# Neural-network predictions for real and hypothetical materials (not simulated directly)

Compound & Functional & Remark & Threshold shift [V] \\
\hline
amorphous SiO2/HfO2 with an oxide layer of 50% Pm and 50% Th & ML-r2SCAN & a learned potential made the glass; this method failed a lab check; the HfO2 is largely crystalline & -0.45 \\
amorphous SiO2/HfO2 with an oxide layer of 75% V and 25% Ra & ML-r2SCAN & a learned potential made the glass; this method failed a lab check; the HfO2 is largely crystalline & -0.60 \\